Output of a DFT surrogate for real and hypothetical materials (not simulated directly).

Compound  Space group  System  Theory  Result
HfAl26InPd15Rh  F-43m  -  ML-r2SCAN  formation enthalpy -0.72 eV/atom
NiPd3Sb8  R-3  -  ML-r2SCAN  plasma frequency ωp 2.99 eV
monoclinic C₁₂H₁₁ClS  Cc  -  ML-r2SCAN+rVV10  incompressibility 10.8 GPa
tetragonal Ta₄SiP  P4/mcc  Ta/Si site exchange, charge: 0  ML-r2SCAN  formation energy of a close antisite pair 3.23 eV